Neural-network predictions for real and hypothetical materials (not calculations)

| formula | symmetry | method | remark | result |
|---|---|---|---|---|
| Ca$_2$ZnBi$_6$ | C2/m | ML-r2SCAN+rVV10 | - | ΔE$_f$ with SOC -0.31 eV/atom |
| Ca$_2$Pd$_8$As | Amm2 | ML-r2SCAN | - | worst-axis ρ$_{0λ}$ 29.2 ×10⁻¹⁶ Ω m² |
| GdMg$_4$Ti$_2$Cu$_2$ | P4/mmm | ML-r2SCAN | - | fractional change in magnetic moment per fractional change in volume 0.17 |
| ZrRu$_2$/H-terminated diamond(111) | - | ML-r2SCAN with HSE06 band edges | this method failed a lab check | p-type Schottky barrier 1.39 eV |
| Er$_2$MnNi$_9$GeAs$_4$ | Pnma | ML-r2SCAN | - | reflectivity (650 nm) 53.3 % |
| Hf4GaPt7Au5 | P4mm | ML-r2SCAN | - | mean imaginary part of the interband dielectric function from 800 to 2500 nm 29.5 |
| Sr5Sb3H | P63/mcm | ML-r2SCAN+rVV10 shifted to the HSE06 gap | - | refractive index at 589 nm (E ⊥ c) 3.74 |
| Sr$_3$MgY$_2$ | P4/mmm | ML-r2SCAN | - | quasi-static Q$_{LSPR}$ (−ε$_1$/ε$_2$) at 633 nm 0.61 |